Learned estimates of DFT results for materials that may not exist (not first-principles results)

## In0.375Ga0.625As0.4375Sb0.5625/AlSb0.75As0.25 grown on InP(001)
ML-HSE06+SOC results
remark: this method failed a lab check
conduction band step from In0.375Ga0.625As0.4375Sb0.5625 to AlAs0.25Sb0.75: 0.50 eV

## KMgI3 (space group Pnma, orthorhombic)
ML-r2SCAN+rVV10 results
predicted VBM–CBM gap: 3.71 eV

## Sc2Al4Zn3Fe3Ru6 (space group P4/mmm), (103) surface
ML-r2SCAN meta-GGA results
E_vac − E_F: 4.25 eV

## Co(0001) on B-ended ZrB2(0001) (aluminium diboride structure)
ML-r2SCAN+rVV10 results
remark: this method failed a lab check
work of separation: 5.15 J m-2

## Fe3Ag2F4 (space group P-3m1, trigonal)
ML-r2SCAN, quasi-harmonic to first order results
average linear CTE at 300 K (r2SCAN): 22.1 ppm/K

## BaCa2V2O8 (space group R-3, rhombohedral), (01-12)-oriented surface, from the bulk band edges
ML-r2SCAN meta-GGA results
ionization potential: 6.63 eV

## CdGaSi4HgAs5 (space group P2221)
ML-r2SCAN meta-GGA results
compression modulus: 69 GPa

## Sr8Bi9PdPt2 (space group P1, triclinic), (1 0 1)-oriented surface
ML-r2SCAN meta-GGA results
hydrogen adsorption energy calculated with the r²SCAN functional: -0.26 eV

## Ta3Mn7FeAl (space group P3m1, trigonal)
ML-r2SCAN meta-GGA results
predicted VBM–CBM gap: 0.00 eV

## CsRbCdI4 (space group Pnma)
ML-r2SCAN meta-GGA results
predicted VBM–CBM gap: 3.44 eV

## CsLi2CaBr5 (space group P4/mmm, tetragonal)
ML-r2SCAN+rVV10 results
electron effective mass m*: 0.53 m0

## rhombohedral NaInSe2(10-14)/tetragonal SrTiN2(001) heterojunction
ML-r2SCAN+rVV10 with HSE06 band edges results
valence band step from SrTiN2 to NaInSe2: -0.88 eV